a-TaAlOx (Ta:Al = 70:30) | ML-r2SCAN+rVV10 (remark: a learned potential made the glass) | density 6.58 g/cm³
InGaAs (In content 93.75%)/CdSSe (Se content 25%) heterojunction on a (110) InP substrate | ML-HSE06 + SOC (remark: this method failed a lab check) | electron barrier from the first layer into the second 0.16 eV
a-Ga–As–Se–S (6 at.% Ga, 14 at.% As, 54 at.% Se and 26 at.% S) | ML-r2SCAN+D3 (remark: a learned potential made the glass) | estimated gap without tail states 1.56 eV
CuAu (101)/LiCl (001) (rock salt structure) interface | ML-r2SCAN+rVV10 with HSE06 band edges | electron barrier 4.33 eV
grossite (Al4CaO7), diffusion of interstitial calcium, ion charge: 2, path: the easiest | ML-r2SCAN on a learned potential's paths | migration barrier 1.11 eV
LaRu2 (110) deposited on Y3TaO7 (110) | ML-r2SCAN+rVV10 with HSE06 band edges (remark: this method failed a lab check) | electron barrier 0.87 eV
KMgP3O9 (P-6c2), N on O's site | ML-r2SCAN with HSE06 band edges (remark: further charges may be stable) | transition level above valence band (+1/0) 0.16 eV
β-(In0.125Ga0.875)2O3/β-(Al0.625Ga0.375)2O3 heterojunction on a (−201) β-Al0.75Ga1.25O3 substrate | an ML model of a dielectric-dependent hybrid + SOC (remark: this method failed a lab check) | hole barrier from the first layer into the second 0.50 eV
orthorhombic AsGeS (Pnna, No. 52), missing germanium atom (VGe) | ML-HSE06 (remark: further charges may be stable) | transition level above valence band (0/-1) 1.20 eV
orthorhombic Cs2GaO4 (Pnma, No. 62) | ML-HSE06 | electronic permittivity 2.71
BaO2 (001) with a LuPO4 (100) overlayer, coincidence cell 2 | ML-r2SCAN+rVV10 with HSE06 band edges | valence offset (film less substrate) -2.29 eV
monoclinic BiEuRbSe3 (110) (P21/c, No. 14) | ML-r2SCAN+rVV10 | surface energy 0.43 J/m2
orthorhombic AuIn2Ni (Imm2, No. 44), neutral missing nickel atom (VNi), Ni-rich | ML-r2SCAN | defect formation energy 0.34 eV
a-MgSiTaOx (Mg:Si:Ta = 53:35:12) | an ML model of a learned potential | density 3.61 g/cm³
two-layer TiGeTe | ML-r2SCAN+rVV10 (remark: this method failed a lab check) | work of separation 0.462 J/m²
rhombohedral AgF8K2NaNb4O8 (R-3, No. 148) | ML-HSE06 | electronic permittivity 3.13